Surrogate-model predictions for possibly hypothetical materials (not simulated directly)

Calculations on the point defect $\mathrm{S_{N}}$ in monoclinic YAl$_{7}$N$_{8}$ (Cm, no. 8) (in the growth that favours it most) with ML-r2SCAN with HSE06 band edges (remark: further charges may be stable) yield a formation energy with Fermi level in mid gap of 0.89 eV.
With ML-r2SCAN with HSE06 band edges, we obtain for the point defect $\mathrm{O_{As}}$ in orthorhombic Ga$_{5}$As$_{3}$Se$_{3}$ (Pmm2, no. 25) (in the growth that favours it most) (remark: further charges may be stable) a formation energy with Fermi level in mid gap of 2.16 eV.
With ML-r2SCAN+rVV10 with HSE06 band edges, we obtain for the point defect $\mathrm{Mn_{S}}$ in triclinic Sm$_{2}$Mn$_{3}$Sb$_{4}$S$_{12}$ (P-1, no. 2) (in the growth that favours it most) (remark: further charges may be stable) a formation energy with Fermi level in mid gap of 2.25 eV.
With an ML model of the study of a defect (r2SCAN, against HSE06's band edges, with one trapped carrier's self-interaction removed), we obtain for the point defect $\mathrm{Cu_{i}}$ in orthorhombic La$_{3}$InO$_{6}$ (Cmc2$_{1}$, no. 36) (remark: further charges may be stable) a defect's formation energy in mid-gap, under the growth that favours it of 1.42 eV.
With ML-r2SCAN with HSE06 band edges, we obtain for Nb on W's site in Sr2CaWO6 (P21/c) (in the growth that favours it most) (remark: further charges may be stable) a formation energy with Fermi level in mid gap of 0.41 eV.
Calculations on F on S's site in Ag2CdSnS4 (Pc) (in the growth that favours it most) with ML-r2SCAN+rVV10 with HSE06 band edges (remark: further charges may be stable) yield a formation energy with Fermi level in mid gap of 0.99 eV.
With an ML model of the study of a defect (r2SCAN+rVV10, against HSE06's band edges, with one trapped carrier's self-interaction removed), we obtain for La on Ba's site in NaBaInTe2 (P3m1) (remark: further charges may be stable) a defect's formation energy in mid-gap, under the growth that favours it of 0.26 eV.
With ML-r2SCAN with HSE06 band edges, we obtain for the point defect $\mathrm{F_{O}}$ in rhombohedral ScInO$_{3}$ (R-3, no. 148) (in the growth that favours it most) (remark: further charges may be stable) a formation energy with Fermi level in mid gap of -0.28 eV.
Calculations on F on Se's site in GaSe3 (P21/m) (in the growth that favours it most) with ML-r2SCAN+rVV10 with HSE06 band edges (remark: further charges may be stable) yield a formation energy with Fermi level in mid gap of 0.89 eV.
With ML-r2SCAN with HSE06 band edges, we obtain for the point defect $\mathrm{V_{O}}$ in monoclinic Sc$_{2}$O$_{3}$ (C2/m, no. 12) (in the growth that favours it most) (remark: further charges may be stable) a formation energy with Fermi level in mid gap of -1.80 eV.
Calculations on the point defect $\mathrm{Sr_{i}}$ in rhombohedral SrSnTe$_{2}$ (R3m, no. 160) (in the growth that favours it most) with ML-r2SCAN+rVV10 with HSE06 band edges (remark: further charges may be stable) yield a formation energy with Fermi level in mid gap of 2.61 eV.
Calculations on the point defect $\mathrm{V_{Te}}$ in monoclinic Cu$_{2}$CdGeTeSe$_{3}$ (Cm, no. 8) (in the growth that favours it most) with ML-r2SCAN+rVV10 with HSE06 band edges (remark: further charges may be stable) yield a formation energy with Fermi level in mid gap of 1.61 eV.
Calculations on the point defect $\mathrm{O_{S}}$ in cubic MgS (Fm-3m, no. 225) (in the growth that favours it most) with ML-r2SCAN with HSE06 band edges (remark: further charges may be stable) yield a formation energy with Fermi level in mid gap of 1.32 eV.
With ML-r2SCAN+rVV10 with HSE06 band edges, we obtain for the point defect $\mathrm{W_{Sb}}$ in tetragonal Ga$_{2}$AlSb$_{3}$ (I-4m2, no. 119) (in the growth that favours it most) (remark: further charges may be stable) a formation energy with Fermi level in mid gap of 3.14 eV.
Calculations on the point defect $\mathrm{Sr_{Ag}}$ in monoclinic Ag$_{2}$SiSe$_{3}$ (P2$_{1}$/c, no. 14) (in the growth that favours it most) with ML-r2SCAN with HSE06 band edges (remark: further charges may be stable) yield a formation energy with Fermi level in mid gap of 1.06 eV.
With an ML model of the study of a defect (r2SCAN, against HSE06's band edges, with one trapped carrier's self-interaction removed), we obtain for the point defect $\mathrm{H_{i}}$ in trigonal Al$_{2}$WO$_{6}$ (P-31m, no. 162) (remark: further charges may be stable) a defect's formation energy in mid-gap, under the growth that favours it of -0.08 eV.
Calculations on the point defect $\mathrm{Pb_{Bi}}$ in orthorhombic Bi$_{2}$O$_{2}$(SeO$_{3}$) (Aem2, no. 39) with an ML model of the study of a defect (r2SCAN+rVV10, against HSE06's band edges) (remark: further charges may be stable) yield a defect's formation energy in mid-gap, under the growth that favours it of 0.04 eV.
Calculations on the point defect $\mathrm{C_{N}}$ in distorted antiperovskite Ca$_{3}$AsN with an ML model of the study of a defect (r2SCAN+rVV10, against HSE06's band edges) (remark: further charges may be stable) yield a defect's formation energy in mid-gap, under the growth that favours it of 1.76 eV.
Calculations on interstitial Sn in HgGaSbTe (R3m) with an ML model of the study of a defect (r2SCAN+rVV10, against HSE06's band edges) (remark: further charges may be stable) yield a defect's formation energy in mid-gap, under the growth that favours it of 1.91 eV.
With an ML model of the study of a defect (r2SCAN, against HSE06's band edges), we obtain for interstitial H in AgCu3I4 (I-42m) (remark: further charges may be stable) a defect's formation energy in mid-gap, under the growth that favours it of 1.48 eV.
Calculations on the point defect $\mathrm{Ag_{i}}$ in monoclinic Ag$_{2}$CdSnSe$_{3}$S (Cm, no. 8) with an ML model of the study of a defect (r2SCAN+rVV10, against HSE06's band edges) (remark: further charges may be stable) yield a defect's formation energy in mid-gap, under the growth that favours it of 0.54 eV.
With ML-r2SCAN with HSE06 band edges, we obtain for the point defect $\mathrm{V_{Lu}}$ in orthorhombic LuCuS$_{2}$ (Pnma, no. 62) (in the growth that favours it most) (remark: further charges may be stable) a formation energy with Fermi level in mid gap of 0.63 eV.
Calculations on V_O in CaSnSi3O9 (P-6c2, no. 188) (at the allowed chemical potentials that minimize its formation energy) with ML-r2SCAN with HSE06 band edges (remark: further charges may be stable) yield a formation energy with Fermi level in mid gap of 2.37 eV.
With an ML model of the study of a defect (r2SCAN, against HSE06's band edges), we obtain for Ta on W's site in WMoO6 (Amm2) (remark: further charges may be stable) a defect's formation energy in mid-gap, under the growth that favours it of 0.98 eV.
With ML-r2SCAN with HSE06 band edges, we obtain for the point defect $\mathrm{Fe_{i}}$ in orthorhombic Fe$_{2}$PN$_{3}$ (Cmc2$_{1}$, no. 36) (in the growth that favours it most) (remark: further charges may be stable) a formation energy with Fermi level in mid gap of 3.72 eV.
Calculations on the point defect $\mathrm{Al_{Mg}}$ in hexagonal Rb$_{6}$MgS$_{4}$ (P6$_{3}$mc, no. 186) (in the growth that favours it most) with ML-r2SCAN with HSE06 band edges (remark: further charges may be stable) yield a formation energy with Fermi level in mid gap of -0.62 eV.
Calculations on Li on Zn's site in CaZnAsF (P4/nmm) (in the growth that favours it most) with ML-r2SCAN with HSE06 band edges (remark: further charges may be stable) yield a formation energy with Fermi level in mid gap of -0.60 eV.
With ML-r2SCAN with HSE06 band edges, we obtain for the point defect $\mathrm{Ta_{Ca}}$ in monoclinic Ca$_{4}$Ta$_{2}$O$_{9}$ (P2$_{1}$/c, no. 14) (in the growth that favours it most) (remark: further charges may be stable) a formation energy with Fermi level in mid gap of -2.67 eV.
Calculations on Mn on Si's site in Li4Ca2MgSi2N6 (C2/m) (in the growth that favours it most) with ML-r2SCAN with HSE06 band edges (remark: further charges may be stable) yield a formation energy with Fermi level in mid gap of 1.06 eV.
With an ML model of the study of a defect (r2SCAN, against HSE06's band edges), we obtain for the point defect $\mathrm{Mg_{Ga}}$ in cubic GaAl$_{3}$P$_{4}$ (P-43m, no. 215) (remark: further charges may be stable) a defect's formation energy in mid-gap, under the growth that favours it of 0.65 eV.
Calculations on O on F's site in TlTbF4 (P3m1) (in the growth that favours it most) with ML-r2SCAN with HSE06 band edges (remark: further charges may be stable) yield a formation energy with Fermi level in mid gap of 0.54 eV.
Calculations on the point defect $\mathrm{Cl_{O}}$ in orthorhombic PbUO$_{4}$ (Pbcm, no. 57) (in the growth that favours it most) with ML-r2SCAN with HSE06 band edges (remark: further charges may be stable) yield a formation energy with Fermi level in mid gap of 1.24 eV.